Output of a DFT surrogate for materials that may not exist:

With ML-hybrid DFT (HSE06), we obtain for ordered NaAlSe₀.₅S₁.₅ in C2 an electronic permittivity of 3.79.

With ML-r2SCANh, we obtain for Al₂InSiO₆ in R3 an electronic permittivity of 3.52.

With ML-hybrid DFT (HSE06), we obtain for MgBa₃Te₄ in Pm an electronic permittivity of 5.52.

With ML-hybrid DFT (HSE06), we obtain for La2O5 in Pbcn an electronic permittivity of 3.79.

With ML-r2SCAN+rVV10 and HSE06, we obtain for VH₂₄C₁₂NO₂ in P2₁/c an electronic permittivity of 2.61.

Calculations on Rb₃LaHo₂Se₆ in R-3m with ML-hybrid DFT (HSE06) yield an electronic permittivity of 4.82.

Calculations on ZnGe(BiO₃)₂ in R-3 with ML-r2SCANh yield an electronic permittivity of 5.54.

With ML-DFT (r2SCAN), we obtain for Sc₂Ti₅O₁₃ in Cmcm an electronic permittivity of 5.31.

With ML-hybrid DFT (HSE06), we obtain for CsGeAt3 in R3m an electronic permittivity of 8.3.

With ML-r2SCAN+U and HSE06, we obtain for BaFe₂(P₂O₇)₂ in P-1 an electronic permittivity of 2.97.

Calculations on K₈Rb₄BeCr₂S₁₂ in C2/m with ML-r2SCAN and r2SCAN+rVV10 yield an electronic permittivity of 4.05.

Calculations on Mn5VP8WO31 in P4mm with ML-hybrid DFT (HSE06) yield an electronic permittivity of 3.07.

Calculations on Sr₃BiO₃Cl₃ in Pnma with ML-HSE06, on the structure from r2SCAN+U yield an electronic permittivity of 3.12.

With ML-hybrid DFT (HSE06), we obtain for AgYZnF6 in P-31c an electronic permittivity of 2.20.

With ML-DFT (r2SCAN), we obtain for GdErH₆ in I4₁ an electronic permittivity by r2SCAN of 7.13.

With ML-hybrid DFT (HSE06), we obtain for CaCoGeSe₄ in P3₁21 an electronic permittivity of 6.89.